Machine-learning estimates, not calculations

With estimated HSE06, we obtain for the nearest-neighbour configuration of an extra C atom between lattice sites and Te occupying one O site in monoclinic Ga2O3 a complex binding energy for total charge 0 of 0.3 eV.

With estimated HSE06, we obtain for the Br_O-Sr_Hf complex in monoclinic HfO2 (P21/c) an energy released by the reaction Br_O(0) + Sr_Hf(-2) → Br_O–Sr_Hf(-2) of 0.84 eV.

Calculations on the 1NN complex of Mg occupying one B site with one Sn atom in place of a host B atom in bulk hexagonal BN with surrogate HSE06 yield a fixed-charge binding energy for Mg_B(+1) + Sn_B(+1) → Mg_B–Sn_B(+2) of 0.41 eV.

With surrogate HSE06, we obtain for Mo on Si's site next to Sb on Si's site in diamond cubic Si (Fd-3m) a binding energy evaluated at the valence band's top of -0.75 eV.

With ML-predicted HSE06, we obtain for B on Si's site next to interstitial K in 4H-SiC a pair binding energy at total charge 0 of 0.94 eV.

Calculations on substitutional Si on the O site adjacent to the Cu interstitial in hafnon (HfSiO4) with estimated HSE06 yield a binding energy for E_F pinned at mid-gap of 1.52 eV.

With estimated HSE06, we obtain for the Br_O-C_i complex in cubic In2O3 a binding energy at E_F = the conduction band's bottom of 0.05 eV.

With ML-estimated HSE06, we obtain for Ga on Zn's site next to interstitial vanadium (V, which isn't a vacancy) in zinc-blende ZnS (F-43m) a complex binding energy (isolated defects minus complex) for Ga_Zn^+ + vanadium_i^+ → (Ga_Zn-vanadium_i)^2+ of -0.29 eV.

With surrogate HSE06, we obtain for Cd at a site normally held by W next to the Ti-on-W substitution in bulk 2H-WSe2 a pair binding energy (Cd_W(0) + Ti_W(0) → Cd_W–Ti_W(0)) of 0.51 eV.

With estimated HSE06, we obtain for Ga on O's site next to La on Al's site in α-Al2O3 a complex binding energy, Ga_O(0) + La_Al(0) → Ga_O–La_Al(0) of 0.99 eV.

With ML-predicted HSE06, we obtain for Zn substituting for Y and C occupying one O site on neighbouring sites in cubic Y2O3 a defect-pair binding energy for C_O(-1) + Zn_Y(-1) → C_O–Zn_Y(-2) of 0.69 eV.

Calculations on B incorporated on the Ge sublattice paired with a vanadium interstitial defect in zinc-blende GeSi (long-range-ordered alloy) with estimated HSE06 hybrid DFT yield a binding energy (energy cost of separating the pair) for neutral pair from neutral constituents of 1.4 eV.

With ML-predicted HSE06, we obtain for Ba on Zr's site next to interstitial Mn in monoclinic ZrO2 (P21/c) a charge-conserving binding energy for Ba_Zr(-1) + Mn_i(+3) → Ba_Zr–Mn_i(+2) of 1.95 eV.

With estimated HSE06, we obtain for As on the Al sublattice with the Li_i defect as its nearest neighbour in wurtzite AlN an energy gain upon As_Al(+2) + Li_i(+1) → As_Al–Li_i(+3) of -1.1 eV.

Calculations on Li on Ga's site next to interstitial Co in alpha-GaN with ML-estimated HSE06 yield a binding energy (positive if they attract) (between neutral defects) of 5.93 eV.

Calculations on the B_Ge-Cl_i pair in diamond-cubic Ge (Fd-3m) with ML-estimated HSE06 yield an equilibrium binding energy at mid-gap of 0.67 eV.

Calculations on a complex of a S_As substitution and a nitrogen interstitial in zinc-blende GaAs with ML-estimated HSE06 yield a binding energy (positive if they attract) (Fermi level at the valence band's top) of -0.05 eV.

Calculations on a single I atom replacing Te next to substitutional Si on the Cd site in zinc-blende CdTe with surrogate HSE06 yield a fixed-charge binding energy for I_Te(+1) + Si_Cd(+2) → I_Te–Si_Cd(+3) of -0.77 eV.

Calculations on boron substituting for indium next to a boron atom occupying an indium site in zinc-blende InP with ML-predicted HSE06 yield an energy released by the reaction B_In(0) + B_In(0) → B_In–B_In(0) of -0.24 eV.

Calculations on the nearest-neighbour configuration of the V_O defect and Sc on the Sn sublattice in litharge-type SnO with estimated HSE06 yield a binding energy (Fermi level at the conduction band's bottom) of 0.04 eV.

With surrogate HSE06, we obtain for the first-neighbour pair formed by an extra H atom between lattice sites and Ag substituting for Ca in α-CaF2 a reaction energy gain for Ag_Ca(-1) + H_i(+1) → Ag_Ca–H_i(0) of 1.09 eV.

Calculations on a complex of a La atom occupying a Mo site and a Mn_Mo substitution in bulk 2H-MoS2 with surrogate HSE06 yield a binding energy (positive if they attract) (La_Mo(-1) + Mn_Mo(-1) → La_Mo–Mn_Mo(-2)) of -0.29 eV.

Calculations on Sn on Zn's site next to interstitial Cr in wurtzite ZnO (P63mc) with ML-predicted HSE06 yield an equilibrium binding energy at the valence band's top of -2.3 eV.

With surrogate HSE06, we obtain for a W atom occupying an In site paired with a F atom at an interstitial site in crystalline InGaZnO4, with Ga and Zn ordered in rows a stabilization energy of the pair in W_In(+2) + F_i(-1) → W_In–F_i(+1) of 0.99 eV.